Estimates for ideal, clean interfaces

## L12 ThRh3 (111)/fcc Au (111)
ML-estimated r²SCAN+rVV10 results
work of separation: 3.2 J/m^2

## Pm-3m RuAl(111) on Pm-3n Nb3Sn(100)
ML-estimated r²SCAN+rVV10 results
work of separation: 5.3 J/m^2

## cubic TmMg (100)/η′-Cu6Sn5 (001)
ML-estimated r²SCAN+rVV10 results
work of separation: 2.9 J/m^2

## P-6m2 LiPd(0001) on Fm-3m VN(100)
ML-estimated r²SCAN+rVV10 results
work of separation: 1.9 J/m^2

## cubic SrMg (110)/orthorhombic VB (001)
ML-estimated r²SCAN+rVV10 results
work of separation: 2.2 J/m^2

## cubic Cs2PtCl6 (110)/cubic GeTe (110)
ML-estimated r²SCAN+rVV10 results
work of separation: 0.2 J/m^2

## orthorhombic FeAl3Si2 (001)/cubic YPo (100)
ML-estimated r²SCAN+rVV10 results
work of separation: 1.9 J/m^2

## orthorhombic MgB7 (010)/rhombohedral Ba3Nb2O8 (01-12)
ML-estimated r²SCAN+rVV10 results
work of separation: 1.8 J/m^2

## Im-3m W(111) on I4/mmm TiGa3(001)
ML-estimated r²SCAN+rVV10 results
work of separation: 4.4 J/m^2

## tetragonal Zr2Ni (110)/orthorhombic Mo2C (010)
ML-estimated r²SCAN+rVV10 results
work of separation: 4.7 J/m^2

## Ca (001) on a lithiophosphate-structured Li3PO4 (010) substrate
ML-estimated r²SCAN+rVV10 results
remark: this method failed a lab check: a work of adhesion's change between two substrates
work of separation: 0.6 J/m^2

## cubic LaH2 (110)/rhombohedral NaInSe2 (01-12)
ML-estimated r²SCAN+rVV10 results
remark: this method failed a lab check: work of separation
work of separation: 1.8 J/m^2

## Pnma GdScO3(110) on Fdd2 PtF4(010)
ML-estimated r²SCAN+rVV10 results
work of separation: 2.8 J/m^2

## cubic Ar (110)/1:2 ordered perovskite Ba3MgNb2O9 (11-20)
ML-estimated r²SCAN+rVV10 results
work of separation: 0.2 J/m^2

## Au (111) on a Si3N4 (10−10) (β-silicon nitride type) substrate
ML-estimated r²SCAN+rVV10 results
remark: this method failed its lab check
work of separation: 1.4 J/m^2

## antifluorite Ir2P (110)/CsCl-type PrCd (111)
ML-estimated r²SCAN+rVV10 results
work of separation: 3.4 J/m^2